Machine-learning estimates for materials that may not exist.

When TlBS3 (P2_1/c) is calculated with ML-HSE06+D3 (remark: without LO-TO splitting), the highest zone-center phonon is 781 cm⁻¹.
When the Rh (001)/V2C (110) (ζ-Fe2N structure) interface is calculated with ML-r2SCAN+rVV10 (remark: this method failed a lab check), the work of separation is 5.30 J/m².
We ran ML-hybrid DFT (HSE06) on AsIrTe (P2_13) and found that its estimated band gap is 1.43 eV.
When Mg3V on a HfO2 substrate is calculated with ML-DFT (r2SCAN) (remark: a learned potential made the glass), the unrelaxed work of separation is 1.90 J/m².
When trigonal Ag2F (10-10) on monoclinic ScNbO4 (110) is calculated with ML-r2SCAN+rVV10 with HSE06 band edges (remark: this method failed a lab check), the electron barrier is 2.20 eV.
We ran ML-r2SCAN with HSE06 band edges on an oxygen-on-selenium antisite (OSe) in Mg6SeO5 (Ima2) (remark: further charges may be stable) and found that its transition level above valence band (+1/0) is 0.21 eV.
When Sr4Zr21GeP13 (C2/m) is calculated with ML-DFT (r2SCAN), the estimated band gap is 0.00 eV.
When glassy Bi43Te9Se48 is calculated with an ML model of a learned potential, the density is 5.45 g/cm³.
We ran ML-DFT (r2SCAN) on the (100) surface of TiNbVW (F-43m) and found that its work function is 3.63 eV.
We ran ML-r2SCAN+rVV10 on the K_Na + Na_K antisite pair in NaKS (Pnma) (charge: 0) and found that its energy to exchange two nearby atoms is 0.65 eV.
We ran ML-DFT (r2SCAN) on a neutral cobalt vacancy defect (VCo) in Sc4Co2Au (R-3m) (Co-rich) and found that its formation energy is 0.72 eV.
When the (110) surface of VF5 (Pbcm) (from the bulk band edges) is calculated with ML-r2SCAN+U+rVV10, the ionization energy is 10.76 eV.